These calculated values have been blurred a little, so none is exact

monoclinic HfO2 (P21/c), Y on Hf's site next to interstitial Li; approximate HSE06 (remark: some electrons of Y_Hf–Li_i(-2) may be the host's own; some electrons of Li_i(-1) may be the host's own); binding energy (positive if they attract) (Y_Hf(-1) + Li_i(-1) → Y_Hf–Li_i(-2)) -0.26 eV
gallium(III) nitride (GaN), Mg_Ga–S_N pair; approximate HSE06; binding energy (positive if they attract) (Fermi level at the conduction band's bottom) 0.47 eV
aluminium nitride (AlN), Hf_Al–Zn_Al pair; approximate HSE06; binding energy (positive if they attract) (Hf_Al(0) + Zn_Al(-1) → Hf_Al–Zn_Al(-1)) 0.5 eV
alpha-Al2O3 (R-3c), F on O's site next to a vacancy of O; approximate HSE06 (remark: F_O–v_O(-2) has rearranged away from the named sites); transition level below conduction band (-1/-2) 0.41 eV
SiO2 (P3221), Ag migration by the interstitial mechanism, α-quartz, charge +1; approximate HSE06; migration barrier (along [0 0 1]) 0.14 eV